{"formula": "orthorhombic Ca3Ho6Ga4Ge9Pt31", "sg": "No. 47", "xc": "ML-r2SCAN", "interband ε2 at 1 eV": 34}
{"formula": "tetragonal Sr2PdPt4Ca3", "sg": "No. 115", "xc": "ML-r2SCAN", "interband ε2 at 1 eV": 31}
{"formula": "InSbS2", "sg": "R-3m", "xc": "ML-r2SCAN+rVV10", "interband ε2 at 1 eV": 4.3}
{"formula": "monoclinic La3RhAl", "sg": "No. 12", "xc": "ML-r2SCAN", "interband ε2 at 1 eV": 40}
{"formula": "cubic AlHfPtCu", "sg": "No. 216", "xc": "ML-r2SCAN", "interband ε2 at 1 eV": 19}
{"formula": "tetragonal Ca2Co4Ge3P", "sg": "No. 99", "xc": "ML-r2SCAN", "interband ε2 at 1 eV": 22}
{"formula": "CoNiZn", "sg": "Imm2", "xc": "ML-r2SCAN", "interband ε2 at 1 eV": 29}
{"formula": "Sc6VSe3S2", "sg": "C2/m", "xc": "ML-r2SCAN", "interband ε2 at 1 eV": 22}
{"formula": "hexagonal Zr4Sc3Ti3Mo4", "sg": "No. 193", "xc": "ML-r2SCAN", "interband ε2 at 1 eV": 51}
{"formula": "orthorhombic Ba3Ni2Ge3", "sg": "No. 63", "xc": "ML-r2SCAN", "interband ε2 at 1 eV": 20}
{"formula": "tetragonal WMnRh6", "sg": "No. 123", "xc": "ML-r2SCAN", "interband ε2 at 1 eV": 58}
{"formula": "orthorhombic Rh5Pt4Pd", "sg": "No. 47", "xc": "ML-r2SCAN", "interband ε2 at 1 eV": 56}
{"formula": "tetragonal V2PdPt", "sg": "No. 123", "xc": "ML-r2SCAN", "interband ε2 at 1 eV": 37}
{"formula": "tetragonal La4Mg3Co", "sg": "No. 123", "xc": "ML-r2SCAN", "interband ε2 at 1 eV": 33}
{"formula": "monoclinic SrGeY2Se4", "sg": "No. 10", "xc": "ML-r2SCAN+rVV10", "interband ε2 at 1 eV": 2.4}
{"formula": "tetragonal Pd5SbZr2", "sg": "No. 139", "xc": "ML-r2SCAN+rVV10", "interband ε2 at 1 eV": 25}
{"formula": "orthorhombic LiSeSnS4", "sg": "No. 74", "xc": "ML-r2SCAN", "interband ε2 at 1 eV": 1.8}
{"formula": "tetragonal Hf10V3B10W2", "sg": "No. 127", "xc": "ML-r2SCAN", "interband ε2 at 1 eV": 31}
{"formula": "rhombohedral Hf2Ag6Bi6Pd24Pt", "sg": "No. 160", "xc": "ML-r2SCAN", "interband ε2 at 1 eV": 47}
{"formula": "tetragonal TiAg22P14W7", "sg": "No. 119", "xc": "ML-r2SCAN", "interband ε2 at 1 eV": 20}
{"formula": "monoclinic W3Ag8", "sg": "No. 12", "xc": "ML-r2SCAN", "interband ε2 at 1 eV": 43}
{"formula": "hexagonal Hf4GaSnC2", "sg": "No. 187", "xc": "ML-r2SCAN", "interband ε2 at 1 eV": 27}
{"formula": "tetragonal Sr12Al3Zn2Ag", "sg": "No. 123", "xc": "ML-r2SCAN+rVV10", "interband ε2 at 1 eV": 31}
{"formula": "BiRhSi2", "sg": "R3m", "xc": "ML-r2SCAN", "interband ε2 at 1 eV": 19}
{"formula": "PdCuAg", "sg": "Cmcm", "xc": "ML-r2SCAN", "interband ε2 at 1 eV": 19}
{"formula": "cubic Ni2ScHf", "sg": "No. 225", "xc": "ML-r2SCAN", "interband ε2 at 1 eV": 11}
{"formula": "orthorhombic Y2SnCo4Ge3", "sg": "No. 63", "xc": "ML-r2SCAN", "interband ε2 at 1 eV": 29}
{"formula": "tetragonal TaNi3Pd2", "sg": "No. 123", "xc": "ML-r2SCAN", "interband ε2 at 1 eV": 56}
{"formula": "tetragonal MgRu4V3", "sg": "No. 123", "xc": "ML-r2SCAN", "interband ε2 at 1 eV": 32}
{"formula": "tetragonal Mg2Be2Al2Cu9Ni9", "sg": "No. 123", "xc": "ML-r2SCAN", "interband ε2 at 1 eV": 33}
{"formula": "Ti5Ru6Rb", "sg": "Immm", "xc": "ML-r2SCAN", "interband ε2 at 1 eV": 17}
{"formula": "monoclinic AgNi3P2", "sg": "No. 12", "xc": "ML-r2SCAN", "interband ε2 at 1 eV": 36}